| Compound | Symmetry | System | Theory | Remark | Result |
|---|---|---|---|---|---|
| O3SmTi | Pnma | (121) surface plane | an ML model of the study of adsorption in HSE06 (starting from r2SCAN's structures) | - | adsorption energy E_ads of CO calculated with the HSE06 hybrid functional -1.16 eV |
| C2CuDy2O14Se2 | P-1 | (001) surface plane, from the bulk band edges | ML-HSE06 | 4f levels left out | IP 9.23 eV |
| GdK3Li3Nb4O16Rh | I-4 | - | ML-HSE06 | - | estimated energy band gap 3.68 eV |
| amorphous Zn54La32Zr14 oxide | - | - | ML-r2SCAN+rVV10 | a learned potential made the glass | E-modulus 88 GPa |
| BaO7Si2Zr | C2 | - | ML-r²SCAN | - | static dielectric constant 11.4 |
| Cu2KNbS4 | Ama2 | (010) surface plane, from the bulk band edges | ML-HSE06 | - | IP 5.30 eV |
| Br6KRb2Sb | P4mm | - | ML-HSE06 | - | estimated energy band gap 3.10 eV |
| Bi2S4Zn | R-3m | (0001) surface plane | ML-r2SCAN+D4 | - | IP 6.38 eV |
| Ga4PtRhY2 | Pmm2 | - | ML-r2SCAN, quasi-harmonic to first order | - | r2SCAN-calculated average linear thermal expansivity at T = 300 K 11.8 ppm/°C |
| Al2TaV | P4/mmm | - | ML-r²SCAN | - | estimated energy band gap 0.00 eV |
| Sr5Al3 | P4/mmm | - | ML-r²SCAN | - | modulus of rigidity 16.0 GPa |
| Ag3Ba3V4 | P-1 | - | ML-r²SCAN | - | plasma energy ħω_p 1.53 eV |
| CuGeO3Tl | Pnma | (001) surface plane | ML-r²SCAN | - | IP 4.37 eV |
| AgO5SnV | C2/c | - | ML-r²SCAN | - | electron effective mass 1.20 m_0 |
| TiN(001) on IrO2(100) (rutile structure) | - | - | ML-r2SCAN+rVV10 | this method failed a lab check | W_sep 3.15 J/m^2 |
| Si3Ni10Sn3 | R-3m | - | ML-r²SCAN | - | modulus of rigidity 58 GPa |